Surrogate-model predictions

{"compound": "Pd(111) coating on CoSi₂(111)", "method": "ML-r2SCAN+rVV10", "remark": "this method has passed no lab check, and failed one on pairs that react", "work of separation [J/m^2]": 4.28}
{"compound": "orthorhombic ScGe(001) deposited on TiSi₂(010) (Cmcm)", "method": "ML-r2SCAN+rVV10", "work of separation [J/m^2]": 2.37}
{"compound": "tetragonal TiAl₃(001) deposited on rhombohedral Cs₂O(10-14)", "method": "ML-r2SCAN+rVV10", "remark": "this method failed a lab check: work of separation", "work of separation [J/m^2]": 0.64}
{"compound": "Sc(0001) coating on corundum-structured Al₂O₃(01−12)", "method": "ML-r2SCAN+rVV10", "remark": "this method failed a lab check: a work of adhesion's change between two substrates", "work of separation [J/m^2]": 1.98}
{"compound": "cubic CoSi₂(111) deposited on cubic C(111)", "method": "ML-r2SCAN+rVV10", "remark": "this method failed a lab check: work of separation", "work of separation [J/m^2]": 4.78}
{"compound": "hexagonal Nb₂GaC(0001) deposited on cubic ZrB₁₂(100)", "method": "ML-r2SCAN+rVV10", "work of separation [J/m^2]": 4.87}
{"compound": "R-3m CdCl2(0001) on C2/m Lu2Si2O7(110)", "method": "ML-r2SCAN+rVV10", "work of separation [J/m^2]": 0.35}
{"compound": "Im-3m W(111) on F-43m GaP(100)", "method": "ML-r2SCAN+rVV10", "remark": "this method failed a lab check: work of separation", "work of separation [J/m^2]": 3.65}
{"compound": "hexagonal Re(0001) deposited on fcc Au(111)", "method": "ML-r2SCAN+rVV10", "work of separation [J/m^2]": 3.28}
{"compound": "Sb(0001) on NiSi2(111) (fluorite structure)", "method": "ML-r2SCAN+rVV10", "remark": "this method has passed no lab check, and failed one on pairs that react", "work of separation [J/m^2]": 0.66}
{"compound": "orthorhombic NiGe(001) deposited on hexagonal TiB₂(10-11)", "method": "ML-r2SCAN+rVV10", "work of separation [J/m^2]": 2.66}
{"compound": "I4/mmm TaNi2(110) on P6/mmm ZrB2(10-11)", "method": "ML-r2SCAN+rVV10", "work of separation [J/m^2]": 4.25}
{"compound": "fcc Pt(111) deposited on tetragonal HfH₂(101)", "method": "ML-r2SCAN+rVV10", "work of separation [J/m^2]": 4.15}
{"compound": "cubic KMgF₃(110) deposited on hexagonal PbI₂(0001) [4H polytype]", "method": "ML-r2SCAN+rVV10", "work of separation [J/m^2]": 0.21}
{"compound": "trigonal HfTe₂(0001) deposited on tetragonal Mn₂Au(001)", "method": "ML-r2SCAN+rVV10", "work of separation [J/m^2]": 1.17}
{"compound": "orthorhombic Pd₃S(110) deposited on C15 ZrW₂(110)", "method": "ML-r2SCAN+rVV10", "work of separation [J/m^2]": 4.88}
{"compound": "rhombohedral Ni₃C(10-14) deposited on tetragonal TaO₂(110)", "method": "ML-r2SCAN+rVV10", "work of separation [J/m^2]": 2.36}
{"compound": "fcc Pd(100) deposited on hexagonal WC(10-10)", "method": "ML-r2SCAN+rVV10", "work of separation [J/m^2]": 4.24}
{"compound": "Pm-3m LaMg(100) on Fm-3m Pb(111)", "method": "ML-r2SCAN+rVV10", "work of separation [J/m^2]": 1.79}
{"compound": "tetragonal CuAu(110) deposited on orthorhombic IrGe(001)", "method": "ML-r2SCAN+rVV10", "work of separation [J/m^2]": 2.5}
{"compound": "Ba(110) coating on Si-terminated W₅Si₃(110)", "method": "ML-r2SCAN+rVV10", "remark": "this method has passed no lab check, and failed one on pairs that react", "work of separation [J/m^2]": 1.93}
{"compound": "fluorite-type PtIn₂(110) deposited on post-perovskite CaPtO₃(110)", "method": "ML-r2SCAN+rVV10", "remark": "this method failed a lab check: work of separation", "work of separation [J/m^2]": 2.36}
{"compound": "rhombohedral HgIn(11-20) deposited on tetragonal MnF₂(100)", "method": "ML-r2SCAN+rVV10", "remark": "this method failed a lab check: work of separation", "work of separation [J/m^2]": 0.45}
{"compound": "Tl(0001) on TiSi2(111) (C54 structure)", "method": "ML-r2SCAN+rVV10", "remark": "this method has passed no lab check, and failed one on pairs that react", "work of separation [J/m^2]": 1.02}
{"compound": "Cu(111) coating on Sc₂Si₂O₇(110)", "method": "ML-r2SCAN+rVV10", "remark": "this method failed a lab check: a work of adhesion's change between two substrates", "work of separation [J/m^2]": 0.75}
{"compound": "Ce(001) on Ta-ended TaN(10−12) (tungsten carbide structure)", "method": "ML-r2SCAN+rVV10", "remark": "this method has passed no lab check, and failed one on pairs that react", "work of separation [J/m^2]": 3.09}
{"compound": "hexagonal NiSb(0001) deposited on trigonal Ti₂O(01-11)", "method": "ML-r2SCAN+rVV10", "work of separation [J/m^2]": 3.14}
{"compound": "hexagonal CaAgAs(10-10) deposited on tetragonal PrOBr(001)", "method": "ML-r2SCAN+rVV10", "work of separation [J/m^2]": 0.46}
{"compound": "cubic TiW(100) [bcc (100)] deposited on cubic TbNiSb(100)", "method": "ML-r2SCAN+rVV10", "remark": "this method failed a lab check: work of separation", "work of separation [J/m^2]": 3.33}
{"compound": "Ca(111) coating on RuSi(110)", "method": "ML-r2SCAN+rVV10", "remark": "this method has passed no lab check, and failed one on pairs that react", "work of separation [J/m^2]": 2.21}
{"compound": "P21/m TaSe3(001) on Pa-3 PdAs2(110)", "method": "ML-r2SCAN+rVV10", "work of separation [J/m^2]": 0.67}
{"compound": "hexagonal Tc(0001) deposited on cubic Mg₂Sn(111)", "method": "ML-r2SCAN+rVV10", "remark": "this method failed a lab check: work of separation", "work of separation [J/m^2]": 2.26}